Formula  Symmetry  Case  Method  Remark  Result
V2In2C  P-3m1  -  ML-r2SCAN  -  estimated band gap Eg 0.0 eV
KTaO3/CaZr0.5Sn0.5O3 on BaSnO3(001)  -  -  an ML model of a dielectric-dependent hybrid + spin-orbit coupling  this method failed a lab check  barrier height for holes going from KTaO3 to CaZr0.5Sn0.5O3 0.6 eV
LiHgOCl(011)  Pmma  from the bulk band edges  ML-HSE06  -  VBM depth below vacuum 7.2 eV
ZnSe/Al0.25Ga0.75P0.5Sb0.5 heterostructure, (001) orientation, at the in-plane lattice constant of GaAs  -  -  ML-HSE06 + spin-orbit coupling  this method failed a lab check  barrier height for electrons going from ZnSe to Al0.25Ga0.75P0.5Sb0.5 0.2 eV
Nb2V3As2  C2/m  -  ML-r2SCAN  -  incompressibility 179 GPa
RbAgS  Pnma  -  ML-HSE06  -  high-frequency dielectric constant ε∞ 3.6
Y3Mg2Cu7  R-3m  -  ML-r2SCAN  -  shear elastic modulus 33 GPa
I4/mmm VNi3(112) on Pnnm FeP2(010)  -  -  ML-r²SCAN+rVV10 with HSE06 band edges  this method failed a lab check  n-type Schottky barrier 0.3 eV
Y3MnNi12B7(121)  P4/m  -  ML-r2SCAN  -  electron work function 4.1 eV
In2Ga3CuAl4  P-4m2  -  ML-r2SCAN  -  estimated band gap Eg 0.0 eV
Ba2PtAl3Sn4  P-4m2  -  ML-r2SCAN  -  estimated band gap Eg 0.0 eV
CuPuO2(PO4)  P-1  -  ML-r2SCAN  -  effective mass (holes) 8 m0